Estimated by a model fitted to DFT

[ML-predicted r2SCAN+rVV10] P3̄m1 TiSe₂(0001) on top of R3̄m CuRhO₂(112̄0) (remark: this method failed a lab check: work of separation): ideal work of separation = 0.9 J m⁻²
[ML-predicted r2SCAN+rVV10] I4/mcm Hf2Si(211) on R-3m RbLuSe2(0001) (remark: this method failed a lab check: work of separation): ideal work of separation = 0.3 J m⁻²
[ML-predicted r2SCAN+rVV10] Pm3̄m HoHg(111) on top of I4̄2d AgInSe₂(110) (remark: this method failed a lab check: work of separation): ideal work of separation = 2.3 J m⁻²
[ML-predicted r2SCAN+rVV10] Fm-3m LaS(100) on Pm-3m K3OI(100) (remark: this method failed a lab check: work of separation): ideal work of separation = 1.1 J m⁻²
[ML-predicted r2SCAN+rVV10] paratellurite-structured TeO₂(101) covered by Fe(110) (remark: this method failed a lab check: a work of adhesion's change between two substrates): ideal work of separation = 1.8 J m⁻²
[ML-predicted r2SCAN+rVV10] Pm-3m LaSn3(110) on P213 OsSi(110) (remark: this method failed a lab check: work of separation): ideal work of separation = 2.7 J m⁻²
[ML-predicted r2SCAN+rVV10] P6/mmm ThIr₅(101̄0) on top of Ibam SiSe₂(010) (remark: this method failed a lab check: work of separation): ideal work of separation = 1.8 J m⁻²
[ML-predicted r2SCAN+rVV10] P4₁32 Ta₃Al₂C(100) on top of I4/mmm Sr₄As₂O(001) (remark: this method failed a lab check: work of separation): ideal work of separation = 1.9 J m⁻²
[ML-predicted r2SCAN+rVV10] Pm-3n W(100) on Cmcm Nb2B3(010): ideal work of separation = 5.1 J m⁻²
[ML-predicted r2SCAN+rVV10] Pm3̄m AuZn(100) on top of Pnma LaAsTe(001) (remark: this method failed a lab check: work of separation): ideal work of separation = 1.4 J m⁻²
[ML-predicted r2SCAN+rVV10] P-3m1 TiTe2(0001) on Fd-3m LaRu2(111): ideal work of separation = 1.5 J m⁻²
[ML-predicted r2SCAN+rVV10] I4/mcm Nb₅Si₃(101) on top of I4₁/amd Sn(100): ideal work of separation = 2.6 J m⁻²
[ML-predicted r2SCAN+rVV10] I4₁/amd YSi₂(001) on top of Pnma CaZrO₃(010) (remark: this method failed a lab check: work of separation): ideal work of separation = 1.3 J m⁻²
[ML-predicted r2SCAN+rVV10] rutile-structured OsO₂(101) covered by Cd(0001) (remark: this method has passed no lab check, and failed one on pairs that react): ideal work of separation = 1.2 J m⁻²
[ML-predicted r2SCAN+rVV10] Fm3̄m Ag(110) on top of Fd3̄m ZnGa₂O₄(111) (remark: this method failed a lab check: work of separation): ideal work of separation = 1.8 J m⁻²
[ML-predicted r2SCAN+rVV10] R3̄m PdCoO₂(011̄2) on top of P6₃mc CdBr₂(0001) [4H polytype] (remark: this method failed a lab check: work of separation): ideal work of separation = 0.4 J m⁻²